These calculated values have been blurred a little, so none is exact.

Approximate r2SCAN meta-GGA predicts the unrelaxed work of separation for CoLu/ZrO2 (remark: a learned potential made the glass) to be 3.95 J m-2.
For a system consisting of the hydrogen–aluminum complex (H_i–Al_Sc) in cubic Sc2O3, the approximate PBE0 binding energy of the complex (Al_Sc^{0} + H_i^{+1} -> (Al_Sc–H_i)^{+1}, positive means attraction) is 0.07 eV.
Next is the vacancy–sodium complex (VO–NaMg) in MgO (Fm-3m, cubic), where approximate PBE0 puts the ε(0/−1) − E_v at 4.72 eV.
Checked the approximate r2SCAN meta-GGA segregation energy per point defect for the C-doped Mo Σ7(123) grain boundary (structure II, interstitial position 2) and got -1.89 eV.
The value we adopt for the approximate r2SCAN meta-GGA segregation energy from bulk GaAs of B in place of Ga or In at the interface of In0.5Ga0.5P on GaAs(001) (0.78×10¹⁴ per cm²) is about -0.06 eV.
The valence band offset ΔE_v (positive if lower in Nd2O2S) for the P4_12_12 TeO2(110)/P-3m1 Nd2O2S(0001) heterojunction (remark: 4f levels left out), according to approximate r²SCAN+rVV10 with HSE06 band edges, is -0.77 eV.
For H as an interstitial at the interface of Si0.5Ge0.5 on Si(110) (0.6×10¹⁴ per cm²) (remark: the alloy is an ordered stand-in), we find the approximate r2SCAN meta-GGA segregation energy from bulk Si0.5Ge0.5 to be about -0.02 eV.
The E_c − ε(+2/+1) that approximate HSE06 hybrid DFT assigns to the vacancy–fluorine complex (VLa–FO) in rhombohedral perovskite LaAlO3 is about 4.8 eV.
At the approximate r²SCAN+rVV10 with HSE06 band edges level, the Schottky barrier to the conduction band for P-6m2 ZrTe(10-10) on P-4m2 Si3Ge(110) [diamond structure (100)] (remark: this method failed a lab check: a barrier's change between two metals on one substrate) is 0.3 eV.
In approximate HSE06 hybrid DFT, the migration barrier within the (0 0 1) plane associated with S migration by the interstitial mechanism in ZnO (P63mc, wurtzite, charge +2) is about 1.3 eV.
Here the ε(−1/−3) − E_v for the vacancy–tantalum complex (VHf–TaHf) in HfZrO4 (Pc, monoclinic, alloy in an ordered configuration) is given by approximate PBE0 as about 2.1 eV.
